Estimates, from a fitted model

Columns: ML-estimated elastic constant C13 [GPa]; ML-estimated melting point T_m [kelvin]
HoGe2Ru2 103 1978
I4/mmm PRu2Si2 127 1701
F2 2.73 78.0
calcium peroxide (P6_3/mmc) 43.6 1605
NBr 3.98 237
KHoSe2 22.8 1743
DyTlSe2 29.3 1559
P4/nmm CeHS 30.7 1857